Estimates, from a fitted model

For each compound: ML-estimated fundamental band gap [eV]; ML-estimated Debye temperature [K]; ML-estimated thermal conductivity κ [W/(m K)]
Ca₂SiSe₃.₉₂S₀.₀₈ = 2.7, 250, 1.28
TiH₀.₄₅F₂.₅₅ [R3̄c, #167] = 2.2, 380, 2.35
P₀.₀₂₆Ge₀.₉₆₆Sn₀.₀₀₇₆Rh₀.₀₀₀₄ = 0.69, 340, 9.0
chalcopyrite-type BeSiP₂ = 2.0, 660, 61
KSmGe₀.₉Si₀.₁Se₄ = 2.2, 180, 0.87
InI0.9Cl2.1 = 3.5, 140, 0.92
Ag0.15Ca1.85CrO5 [C2/m] = 1.9, 400, 2.59
Ba₂NaAg₃Te₈O₂₀ = 3.3, 230, 0.89